## BaSn2S3 (C2/c, #15)
ML-r²SCAN+rVV10 results
bulk modulus: 32.1 GPa

## NbNi3/ZnO (000-1) interface
ML-r²SCAN results
interface energy: 0.56 J/m²

## HfRuTe (F-43m, #216)
ML-r²SCAN+rVV10 results
formation energy: -0.71 eV per atom

## K (110)/baddeleyite-structured HfO2 (001) stack
ML-r²SCAN+rVV10 with HSE06 band edges results
electron barrier: 0.80 eV